| formula | functional | remark | valence-band offset (first layer minus the second layer) [eV] |
|---|---|---|---|
| KTa0.5Nb0.5O3/CaTiO3 on LaAlO3(001) | an ML model of a dielectric-dependent hybrid + spin-orbit coupling | this method failed a lab check | -0.1 |
| NaSbO₃/SrTi₀.₂₅Hf₀.₇₅O₃ heterojunction grown on SrTiO₃(001) | an ML model of a dielectric-dependent hybrid + spin-orbit coupling | this method failed a lab check | -0.6 |
| BiScO3/SrTi0.75Ge0.25O3 on Ba0.5Pb0.5TiO3(001) | an ML model of a dielectric-dependent hybrid + spin-orbit coupling | this method failed a lab check | 0.6 |
| PbGe₀.₅Ti₀.₅O₃/BiGaO₃ heterojunction grown on KTa₀.₅Sb₀.₅O₃(001) | an ML model of a dielectric-dependent hybrid + spin-orbit coupling | this method failed a lab check | 0.0 |
| β-Al₁.₂₅In₀.₂₅Ga₀.₅O₃/β-AlGa₀.₇₅In₀.₂₅O₃ heterojunction grown on β-AlIn₀.₅Ga₀.₅O₃(001) | an ML model of a dielectric-dependent hybrid + spin-orbit coupling | this method failed a lab check | -0.1 |
| Pb₀.₅Ca₀.₅ZrO₃/SrTi₀.₂₅Zr₀.₇₅O₃ heterojunction grown on Ba₀.₅Sr₀.₅Zr₀.₇₅Hf₀.₂₅O₃(001) | an ML model of a dielectric-dependent hybrid + spin-orbit coupling | this method failed a lab check | 1.1 |
| β-AlGaO3/β-Al0.25In0.25Ga1.5O3 on β-AlGaO3(010) | an ML model of a dielectric-dependent hybrid + spin-orbit coupling | this method failed a lab check | -0.1 |
| SrHf₀.₇₅Zr₀.₂₅O₃/Sr₀.₅Pb₀.₅Hf₀.₂₅Ti₀.₇₅O₃ heterojunction grown on CaZrO₃(001) | an ML model of a dielectric-dependent hybrid + spin-orbit coupling | this method failed a lab check | -1.4 |
| SrGe₀.₅Sn₀.₅O₃/Ca₀.₅Ba₀.₅HfO₃ heterojunction grown on SrHfO₃(001) | an ML model of a dielectric-dependent hybrid + spin-orbit coupling | this method failed a lab check | 0.3 |
| CaSnO₃/PbTi₀.₂₅Hf₀.₇₅O₃ heterojunction grown on Ba₀.₅Pb₀.₅TiO₃(001) | an ML model of a dielectric-dependent hybrid + spin-orbit coupling | this method failed a lab check | -1.7 |
| Ca₀.₅Sr₀.₅HfO₃/YLu₀.₇₅Ga₀.₂₅O₃ heterojunction grown on AgTaO₃(001) | an ML model of a dielectric-dependent hybrid + spin-orbit coupling | this method failed a lab check | -0.9 |
| β-AlGaO3/β-Al1.5In0.5O3 on β-AlIn0.25Ga0.75O3(010) | an ML model of a dielectric-dependent hybrid + spin-orbit coupling | this method failed a lab check | 0.2 |
| NaTa0.75Sb0.25O3/PbHf0.5Sn0.5O3 on SrTiO3(001) | an ML model of a dielectric-dependent hybrid + spin-orbit coupling | this method failed a lab check | -1.2 |
| SrTiO₃/CaHfO₃ heterojunction grown on K₀.₅Na₀.₅TaO₃(001) | an ML model of a dielectric-dependent hybrid + spin-orbit coupling | this method failed a lab check | 0.7 |
| SrGeO₃/Ag₀.₅K₀.₅NbO₃ heterojunction grown on KTa₀.₅Sb₀.₅O₃(001) | an ML model of a dielectric-dependent hybrid + spin-orbit coupling | this method failed a lab check | -0.1 |
| Bi₀.₅La₀.₅AlO₃/CaTiO₃ heterojunction grown on SrTiO₃(001) | an ML model of a dielectric-dependent hybrid + spin-orbit coupling | this method failed a lab check | 0.2 |
| β-In₀.₂₅Al₀.₇₅GaO₃/β-Ga₀.₇₅Al₁.₂₅O₃ heterojunction grown on β-Al₀.₂₅Ga₁.₇₅O₃(010) | an ML model of a dielectric-dependent hybrid + spin-orbit coupling | this method failed a lab check | 0.1 |
| β-Al₀.₅In₀.₂₅Ga₁.₂₅O₃/β-Ga₀.₇₅Al₁.₂₅O₃ heterojunction grown on β-Al₀.₂₅In₀.₂₅Ga₁.₅O₃(2̄01) | an ML model of a dielectric-dependent hybrid + spin-orbit coupling | this method failed a lab check | 0.4 |
| β-Al₁.₂₅In₀.₂₅Ga₀.₅O₃/β-Al₁.₅In₀.₂₅Ga₀.₂₅O₃ heterojunction grown on β-Al₁.₂₅In₀.₅Ga₀.₂₅O₃(001) | an ML model of a dielectric-dependent hybrid + spin-orbit coupling | this method failed a lab check | 0.1 |
| PbHfO₃/Ba₀.₅Sr₀.₅Hf₀.₅Ge₀.₅O₃ heterojunction grown on Ba₀.₅Ca₀.₅Sn₀.₇₅Ti₀.₂₅O₃(001) | an ML model of a dielectric-dependent hybrid + spin-orbit coupling | this method failed a lab check | 1.2 |
| LaScO₃/LaSc₀.₇₅Al₀.₂₅O₃ heterojunction grown on K₀.₅Na₀.₅NbO₃(001) | an ML model of a dielectric-dependent hybrid + spin-orbit coupling | this method failed a lab check | 0.0 |
| β-Lu₁.₅In₀.₂₅Ga₀.₂₅O₃/β-Ga₂O₃ heterojunction grown on β-AlIn₀.₂₅Ga₀.₇₅O₃(001) | an ML model of a dielectric-dependent hybrid + spin-orbit coupling | this method failed a lab check | 0.7 |
| LaGaO₃/NaSbO₃ heterojunction grown on K₀.₅Ag₀.₅TaO₃(001) | an ML model of a dielectric-dependent hybrid + spin-orbit coupling | this method failed a lab check | 0.6 |
| β-Al0.5In0.5GaO3/β-AlIn0.5Ga0.5O3 on β-Al0.75In0.5Ga0.75O3(−201) | an ML model of a dielectric-dependent hybrid + spin-orbit coupling | this method failed a lab check | 0.2 |